# Estimates from a network trained on simulations for materials that may not exist (not simulated directly)

Ca2Mn2O7 (space group P-1, #2) by ML-r2SCAN+U (remark: without LO-TO splitting) -> highest zone-center phonon 892 cm-1
melt-quenched amorphous Ge55Si27Te12Ga6 by ML-r2SCAN+D3 (remark: a learned potential made the glass) -> estimated gap without tail states 1.39 eV
IrCa3 (space group Pnma, #62), (111) surface plane by an ML model of the study of adsorption in HSE06+D4 (starting from r2SCAN's structures) -> adsorption energy of COOH by HSE06+D4 -2.52 eV
Rb3Ca2AlCl2F9 (space group Cc), Ca on F's site by ML-HSE06 (remark: further charges may be stable) -> transition level above valence band (0/-1) 2.97 eV